Properties predicted by machine learning for possibly hypothetical materials (not simulated directly).

crystal; symmetry; theory; remark; result
Mg0.0625Zn0.9375Se/In0.125Al0.875N on ZnO(0001); -; ML-HSE06+SOC; this method failed a lab check; hole barrier from Mg0.0625Zn0.9375Se into In0.125Al0.875N 0.56 eV
Sr4La2Al3Si2Pd4; P-4m2; ML-r2SCAN meta-GGA; -; bulk resistivity at room temperature 88 uOhm cm
amorphous Sb92K8 oxide; -; ML-r2SCAN+rVV10; a learned potential made the glass; energy of formation ΔEf -1.45 eV per atom
amorphous P89La11 oxide; -; ML-r2SCAN+rVV10; a learned potential made the glass; modulus of elasticity 53 GPa